Rough figures, taken from calculations and perturbed at random

approximate HSE06 run on alpha-Al2O3 (R-3c), substitutional C on the O site and substitutional Ca on the Al site side by side (remark: the host may rearrange around C_O–Ca_Al(+2)) finished: stabilization energy of the pair in C_O(+3) + Ca_Al(-1) → C_O–Ca_Al(+2) = 2.56 eV
approximate HSE06 run on c-Si, nearest-neighbor pair of substitutional Te on the Si sublattice and C substituting for Si finished: binding energy at E_F = the conduction band's bottom = 0.93 eV
approximate HSE06 run on 4H-SiC (P63mc), O interstitial directly beside the C interstitial finished: pair binding energy (C_i(+1) + O_i(0) → C_i–O_i(+1)) = 3.22 eV
approximate HSE06 run on polar orthorhombic HfO2, Sr on Hf's site (remark: the host may rearrange around Sr_Hf(+2); the host may rearrange around Sr_Hf(+1)) finished: ε(+2/+1) above the valence band maximum = 0.39 eV
approximate HSE06 run on wurtzite AlN (P63mc), interstitial H adjacent to the H_i defect finished: neutral-state association energy = 2.86 eV